# Neural-network predictions for possibly hypothetical materials (not calculations)

| Formula | Space group | Functional | Modulus of rigidity [GPa] |
|---|---|---|---|
| Sr5Li12Cd2Ag5 | P21212 | ML-r2SCAN meta-GGA | 9.5 |
| In5Os(BO3)6 | P-1 | ML-r2SCAN meta-GGA | 80 |
| In3Ta2N6 | C2/m | ML-r²SCAN+rVV10 | 85 |
| PdCuTiO | P4/nmm | ML-r2SCAN meta-GGA | 46.4 |
| FeSi35C36 | P3m1 | ML-DFT (PBEsol) | 167 |
| Li2AgReCl8 | P2/m | ML-r²SCAN+rVV10 | 10.8 |
| Sc2Zn3In3 | Pm | ML-r2SCAN meta-GGA | 42.8 |
| LuSi2Ni2Te2Se | Pbca | ML-r2SCAN meta-GGA | 37.2 |
| ScSbTe3 | Pnnm | ML-r2SCAN meta-GGA | 12.6 |
| Zn2Ni9Pt3Au2N4 | Fm-3m | ML-r2SCAN meta-GGA | 58 |
| Ca2FeScO5 | Cmc21 | ML-r²SCAN+U | 61 |
| AgAu7 | Fm-3m | ML-r2SCAN meta-GGA | 21.3 |
| SrMg3Cu8 | P-4m2 | ML-r2SCAN meta-GGA | 31.6 |
| Zr9In3Sb2As | R-3m | ML-r2SCAN meta-GGA | 57 |
| YB | Cmce | ML-r²SCAN+D4 | 41.2 |
| Ba7Ca14YIn2Ag16 | P2/m | ML-r2SCAN meta-GGA | 12.2 |
| La6As5Se | C2/m | ML-r2SCAN meta-GGA | 43.4 |
| potassium arsenide | P63/mmc | ML-r2SCAN meta-GGA | 7.7 |
| Ti8Al2Zn2Pb2Au | C2/m | ML-r2SCAN meta-GGA | 59 |
| FrCuSnS4 | Imma | ML-r2SCAN meta-GGA | 15.0 |
| LuScTe2 | R-3m | ML-r²SCAN+rVV10 | 30.0 |
| LiMgVO4 | I-4 | ML-r²SCAN+U | 22.6 |
| Tb2Al2Te3Se3 | Imm2 | ML-r²SCAN+rVV10 | 20.6 |
| BaPdTe | I41md | ML-r2SCAN meta-GGA | 22.7 |